Estimates, from a fitted model

Columns: ML-estimated Debye characteristic temperature [K]; ML-estimated room-temperature thermal conductivity [W m⁻¹ K⁻¹]; ML-estimated heat of formation [eV/atom]
Sn$_4$Co: 259 22.2 -0.09
Mg2P: 470 12.0 -0.59
As$_3$CuGe$_2$: 311 6.0 -0.06
Ni$_{0.95}$Hg$_{0.05}$S: 357 9.8 -0.47
NaSn4Rh: 216 9.2 -0.35
LuRh2O5: 403 6.1 -1.9
LaCa$_3$Ta$_3$O$_{12}$: 432 1.45 -3.4
Cd$_{2.95}$In$_{0.05}$As$_2$: 184 1.46 -0.11